ML-r2SCAN with spin–orbit coupling gives BaRu(VO$_{4}$)$_{2}$ [C2/m] a valence-band spin splitting of 0.0 meV.